Estimated by a model fitted to DFT

- α-quartz germanium dioxide, Ti_Ge–N_i: ML-estimated HSE (remark: shallow levels aren't counted) (+2/+1) defect level below the bottom of the conduction band 3.98 eV
- α-Al2O3 (R-3c), La on Al's site next to Ta on Al's site: surrogate HSE (remark: shallow levels aren't counted) (+3/+2) defect level below the bottom of the conduction band 7.99 eV
- CaF2 (Fm-3m), As on F's site next to interstitial F: estimated HSE (remark: shallow levels aren't counted) (0/-1) defect level below the bottom of the conduction band 4.94 eV